Estimates, from a fitted model

Columns: ML-estimated band gap [eV]; ML-estimated enthalpy of formation [eV/atom]
GeO1.2S0.8 (space group P42/nmc): 3.80 -1.3
Mg0.216Zn0.024Ti2S4: 0.62 -1.5
Ba0.04Fe0.96Te3: 0.27 -0.17
LiReCu2O6: 2.22 -1.4
Gd1.07Sc0.93Se3: 1.22 -2.0
K5Li6B11O22: 6.64 -2.6
Sn2Ge2Te7: 0.21 -0.19
Y3InS6: 2.25 -2.0